Estimated by a model fitted to DFT

Calculations on diffusing H interstitials [-1] in GeO2 (α-quartz) with estimated r2SCAN yield a migration barrier of 0.65 eV.